Estimated by a model fitted to DFT

[surrogate hybrid DFT (HSE06)] A-La2O3, Ti-Be pair (Ti(La)–Be(La)): E_bind (energy released on pairing) for (Be(La)–Ti(La))⁻³ from Be(La)⁻² + Ti(La)⁻¹ = 0.2 eV
[ML-predicted hybrid DFT (HSE06)] wurtzite ZnO (space group P63mc), Sn on Zn's site next to interstitial Fe: E_bind (energy released on pairing) for neutral defects = 0.54 eV
[estimated hybrid DFT (HSE06)] monoclinic HfO2 (space group P2_1/c), Ta-Sc pair (Ta(Hf)–Sc(Hf)): E_bind (energy released on pairing) for (Sc(Hf)–Ta(Hf))⁻² from Sc(Hf)⁻¹ + Ta(Hf)⁻¹ = -0.15 eV
[ML-predicted hybrid DFT (HSE06)] zircon-type ZrSiO4, Y-Ca pair (Y(Zr)–Ca(Si)): E_bind (energy released on pairing) for (Ca(Si)–Y(Zr))⁻¹ from Ca(Si)⁰ + Y(Zr)⁻¹ = 0.27 eV
[ML-hybrid DFT (HSE06)] alpha-Al2O3 (space group R-3c), H-Sn pair (H(i)–Sn(Al)): E_bind (energy released on pairing) for (Sn(Al)–H(i))⁻¹ from Sn(Al)⁰ + H(i)⁻¹ = 1.2 eV
[estimated hybrid DFT (HSE06)] diamond (C), vanadium at an interstitial site adjacent to a substitutional P atom (remark: shallow levels aren't counted): (0/+1) defect level above the top of the valence band = 2.69 eV
[ML-hybrid DFT (HSE06)] diamond cubic Si, F-B pair (F(Si)–B(Si)): E_bind (energy released on pairing) for (B(Si)–F(Si))⁺² from B(Si)⁻¹ + F(Si)⁺³ = 1.6 eV
[ML-hybrid DFT (HSE06)] B3 AlAs, As-P pair (As(i)–P(As)): E_bind (energy released on pairing) for (P(As)–As(i))⁻¹ from P(As)⁰ + As(i)⁻¹ = 0.51 eV
[ML-predicted hybrid DFT (HSE06)] 4H-SiC, Ru-B pair (Ru(Si)–B(Si)) (remark: shallow levels aren't counted): (-2/-1) defect level above the top of the valence band = 2.64 eV
[ML-hybrid DFT (HSE06)] β-Ga2O3 (space group C2/m), Ta-As pair (Ta(Ga)–As(O)): E_bind (energy released on pairing) for Fermi level in the middle of the gap = 0.35 eV
[surrogate hybrid DFT (HSE06)] zinc-blende ZnS (space group F-43m), P on S's site next to interstitial Cl (remark: shallow levels aren't counted): (+1/+2) defect level above the top of the valence band = 0.26 eV
[ML-predicted hybrid DFT (HSE06)] bixbyite In2O3 (space group Ia-3), Sr-Si pair (Sr(In)–Si(In)): E_bind (energy released on pairing) for (Si(In)–Sr(In))⁺¹ from Si(In)⁺¹ + Sr(In)⁰ = 0.87 eV